* PbIn2S4 (lead indium sulfide) (space group Cmm2, no. 35): ML-r2SCAN+rVV10 hole mass (along c) 1.53 m_e